Surrogate-model predictions

Im-3m Ta(110) on Pnnm CuSe2(001); ML-estimated r2SCAN+rVV10; work per unit area to separate the interface into two free surfaces: 3.9 J m⁻²
I4/mmm TaNi<sub>2</sub> (110) grown on P-3m1 TiTe<sub>2</sub> (0001); ML-estimated r2SCAN+rVV10; work per unit area to separate the interface into two free surfaces: 1.6 J m⁻²
I4<sub>1</sub>/amd Mo<sub>2</sub>N (100) grown on P4/mbm Ta<sub>3</sub>B<sub>2</sub> (100); ML-estimated r2SCAN+rVV10; work per unit area to separate the interface into two free surfaces: 4.4 J m⁻²
Pm-3m Sc<sub>3</sub>InN (100) grown on P4/nmm LaOBr (001); ML-estimated r2SCAN+rVV10 (remark: this method failed a lab check: work of separation); work per unit area to separate the interface into two free surfaces: 0.5 J m⁻²
P4/mmm CuAu (101) grown on P2<sub>1</sub>3 RhSi (100); ML-estimated r2SCAN+rVV10; work per unit area to separate the interface into two free surfaces: 2.6 J m⁻²
R-3m Ba2NF(10-14) on P-1 In4Sn3O12(001); ML-estimated r2SCAN+rVV10; work per unit area to separate the interface into two free surfaces: 1.6 J m⁻²
Fm-3m Co<sub>2</sub>FeAl (100) grown on Pnma BaH<sub>2</sub> (100); ML-estimated r2SCAN+rVV10 (remark: this method failed a lab check: work of separation); work per unit area to separate the interface into two free surfaces: 1.8 J m⁻²
Fd-3m Fe<sub>3</sub>O<sub>4</sub> (100) grown on Pbcn FeAl<sub>3</sub>Si<sub>2</sub> (001); ML-estimated r2SCAN+rVV10; work per unit area to separate the interface into two free surfaces: 2.4 J m⁻²